Estimates from a network trained on simulations for possibly hypothetical materials (not first-principles results).

[ML-r2SCAN meta-GGA] Rh2NbGa intermetallic (#225), neutral vacant Ga site, gallium-rich environment: defect formation energy = 1.78 eV
[ML-GGA-PBEsol] CaPd2Ag intermetallic (#139), neutral vacant Pd site, palladium-rich environment: defect formation energy = 0.88 eV
[ML-r2SCAN+rVV10] RbV3O8 (P21/m), neutral V vacancy, V-rich: defect formation energy = 10.86 eV
[ML-r2SCAN meta-GGA] Ca4Tb2Ti7Ag7Ir2 (#2), neutral vacant Ti site, titanium-rich environment: defect formation energy = 1.45 eV
[ML-r2SCAN+rVV10] Ca8MgHg3As4Se6 (#164), neutral vacant Se site, selenium-rich environment: defect formation energy = 4.98 eV
[ML-r2SCAN meta-GGA] Hf3CoNi2 intermetallic (#123), neutral vacant Co site, cobalt-rich environment: defect formation energy = 1.59 eV
[ML-r2SCAN meta-GGA] MoSb2S (#11), neutral vacant S site, sulfur-rich environment: defect formation energy = 3.09 eV
[ML-r2SCAN meta-GGA] RbY2AsO2 (#164), neutral vacant O site, oxygen-rich environment: defect formation energy = 6.78 eV
[ML-r2SCAN+rVV10] gallium yttrium telluride (GaY4Te3) (#65), neutral vacant Ga site, gallium-rich environment: defect formation energy = 2.34 eV
[ML-r2SCAN meta-GGA] Zn2CdSiSe2O2 (#5), neutral vacant O site, oxygen-rich environment: defect formation energy = 4.80 eV
[ML-r2SCAN meta-GGA] Ac2BiO2 (I4/mmm), neutral O vacancy, O-rich: defect formation energy = 6.21 eV
[ML-r2SCAN meta-GGA] MnPd6 intermetallic (#12), neutral vacant Mn site, manganese-rich environment: defect formation energy = 2.81 eV
[ML-r2SCAN meta-GGA] ScIr3 intermetallic (#221), neutral vacant Sc site, scandium-rich environment: defect formation energy = 5.11 eV
[ML-r2SCAN+rVV10] silver cadmium aluminum telluride (AgCd2AlTe4) (#121), neutral vacant Al site, aluminum-rich environment: defect formation energy = 3.45 eV
[ML-r2SCAN meta-GGA] C3H10N2O2 (#33), neutral vacant O site, oxygen-rich environment: defect formation energy = 3.07 eV
[ML-r2SCAN meta-GGA] C2H9BKN (#14), neutral vacant N site, nitrogen-rich environment: defect formation energy = 2.64 eV
[ML-HSE06 hybrid DFT] strontium molybdenum oxide (SrMoO4) (#88), neutral vacant O site, oxygen-rich environment: defect formation energy = 5.29 eV
[ML-r2SCAN meta-GGA] AgVS2 (P-3m1), neutral S vacancy, S-rich: defect formation energy = 2.35 eV
[ML-r2SCAN+U] Mn2(CO3)3 (P1), neutral O vacancy, O-rich: defect formation energy = 1.45 eV
[ML-r2SCAN meta-GGA] Y3Al2O (F-43m), neutral Y vacancy, Y-rich: defect formation energy = 1.38 eV
[ML-r2SCAN meta-GGA] CaAlVSb6Pt5 (C2/c), neutral Pt vacancy, Pt-rich: defect formation energy = 1.76 eV
[ML-r2SCAN meta-GGA] lanthanum erbium niobium silicide (LaErNb8Si3) (#198), neutral vacant La site, lanthanum-rich environment: defect formation energy = 3.09 eV
[ML-r2SCAN+rVV10] copper gallium molybdenum oxide (CuGaMoO5) (#147), neutral vacant O site, oxygen-rich environment: defect formation energy = 4.04 eV
[ML-r2SCAN+rVV10] zirconium titanium sulfide (ZrTiS3) (#11), neutral vacant S site, sulfur-rich environment: defect formation energy = 3.95 eV